Estimated by a model fitted to DFT

When Mo on Ga's site next to interstitial Cu in beta-Ga2O3 (space group C2/m) is calculated with ML-HSE06, the binding energy (Mo_Ga (q = 0) + Cu_i (q = -1) → (Mo_Ga-Cu_i) (q = -1), energy cost of separating the pair) is 0.47 eV. We ran ML-HSE06 on a P–S defect pair (P_Si–S_Si) in 4H-silicon carbide (space group No. 186) and found that its binding energy (P_Si (q = +1) + S_Si (q = +1) → (P_Si-S_Si) (q = +2), energy cost of separating the pair) is -0.28 eV. When an Al–As defect pair (Al_Si–As_Hf) in zircon-type hafnium orthosilicate is calculated with surrogate HSE06, the binding energy (Al_Si (q = 0) + As_Hf (q = +1) → (Al_Si-As_Hf) (q = +1), energy cost of separating the pair) is 0.54 eV. We ran ML-predicted HSE06 on a C–Ta defect pair (C_Zr–Ta_Hf) in ordered Hf0.5Zr0.5O2 (space group No. 7) (ordered arrangement of the alloy atoms) and found that its binding energy (C_Zr (q = -2) + Ta_Hf (q = 0) → (C_Zr-Ta_Hf) (q = -2), energy cost of separating the pair) is 0.79 eV.